# Surrogate-model predictions for possibly hypothetical materials (not first-principles results)

ML-r2SCAN meta-GGA run on BaAc2ZnSe5 [Cm] finished: enthalpy of formation = -2.02 eV per atom
ML-r2SCAN meta-GGA run on Lu5Th2Zr3C4O6 [Cm] finished: enthalpy of formation = -2.22 eV per atom
ML-r2SCAN+rVV10 run on Rb2NaCaCl5 [Cmcm] finished: enthalpy of formation = -2.43 eV per atom
ML-r2SCAN meta-GGA run on MnIr3 [Pm-3m] finished: enthalpy of formation = -0.22 eV per atom